| Compound | Symmetry | System | Theory | Remark | Result |
|---|---|---|---|---|---|
| As1 Se2 Y3 | P-3m1 | - | ML-r²SCAN+rVV10 | - | E_form -2.02 eV atom⁻¹ |
| SrAu2O4·H2O | C2/m | - | ML-r2SCAN | - | average electron effective mass 1.03 mₑ |
| BaSb | P-62m | - | ML-r2SCAN | - | static relative permittivity 13.2 |
| Ge3 Ni4 Si7 U2 | C2/m | - | ML-r2SCAN | - | plasma frequency 2.15 eV |
| Mo1 O6 Tl2 | I41/a | pair of Mo_Tl and Tl_Mo antisite defects, charge: 0 | ML-r2SCAN | - | formation energy of a close antisite pair 2.39 eV |
| NiSi2(111)/ML SnO junction | - | - | ML-r²SCAN+rVV10 | - | energy per unit area to separate the interface into unrelaxed slabs 0.86 J/m² |
| Dy1 Ga1 O3 | Fddd | hydrogen interstitial (H(i)) | ML-HSE06 | further charges may be stable; 4f levels left out | (1+/0) level relative to the valence band maximum 4.39 eV |
| Ga2 Ge1 Pd2 Se1 | P-1 | - | ML-r²SCAN+rVV10 | - | E_form -0.41 eV atom⁻¹ |
| Cd4 Mg1 S5 | I-4 | zinc-for-magnesium substitution (ZnMg), in the growth limit that most favours this defect | ML-r²SCAN+rVV10 with HSE06 band edges | further charges may be stable | formation energy ΔE_f with the Fermi level at the center of the bandgap 0.00 eV |
| Li(110) on Mo-ended SrMoO3(001) (cubic perovskite structure) | - | - | ML-r²SCAN+rVV10 | this method failed a lab check | work of separation (WoS) 2.14 J/m² |
| Ta3SbS6 | P-62m | - | ML-r²SCAN+rVV10 | - | E_form -1.07 eV atom⁻¹ |
| Ta | P63/mmc | dilute Br solute | ML-r2SCAN | - | ΔH_sol (elemental solute reference) 0.98 eV |